Li(110)/α-cristobalite-type SiO2(001) interface
functional: ML-r2SCAN+rVV10
spacing: 0.88 Å

Cs2ZnSi2Se3S14 (P21/c)
functional: ML-r2SCAN + SOC
valence spin splitting: 0.00 meV

LaCa2RhAl3Si2 (Amm2)
functional: ML-r2SCAN
Poisson ratio: 0.234

HgZnS2 (P3m1)
functional: ML-r2SCAN+rVV10 and r2SCAN
largest longitudinal e: 0.55 C/m²